These notes report only estimates from a machine-learned model of what the named methods would give, not calculations or measurements. Some random noise has been added.

Note that the ML-r2SCAN+rVV10 relaxed separation work for the RuAl(110)-on-orthorhombic perovskite-structured LaScO3(001) interface carrying chlorine at a coverage of 0.62 ML (remark: this method failed a lab check: a work of adhesion's change between two substrates) is 0.9 J/m².
Going by ML-r2SCAN+rVV10, the work of adhesion (energy per area to part the interface into relaxed surfaces, leaving the impurity where the energy is lower) for ZrO2(101) (tetragonal zirconia type) covered first with boron at a dose of 4.4e14 cm^-2 and then with Ir(111) (remark: this method failed a lab check: a work of adhesion's change between two substrates) should be about 2.1 J/m².
Within ML-r²SCAN, the relaxed film-substrate work of separation for the Pt(001)/Sr-terminated orthorhombic perovskite-structured SrHfO3(101) stack with 4.5 oxygen atoms per square nanometre between the layers (remark: not checked against measurements) comes to about 1.1 J/m².
Result for the Co interstitial complexed with Si-site Mn (Co(i)–Mn(Si)) in 4H-SiC (P6_3mc, #186), ML-HSE level, binding energy (positive if they attract) (between neutral defects): about 3.1 eV.
Our ML-r²SCAN estimate of the minimum segregation energy (interface minus semiconductor interior, at the most favourable site) for the TaC/Si(100) interface with interstitial chlorine (remark: an idealized interface) is about -3.8 eV.
Using ML-HSE, we find that the binding energy (positive if they attract) (between neutral defects) for the Au–Si complex ($\mathrm{Au_{i}}$–$\mathrm{Si_{O}}$) in theta-alumina is -0.24 eV.
Based on ML-HSE, the E_bind (isolated defects minus complex) for neutral pair from neutral constituents for a pair made of gallium-site phosphorus and gallium-site lanthanum (P_Ga–La_Ga) in wurtzite GaN is estimated at 1.3 eV.
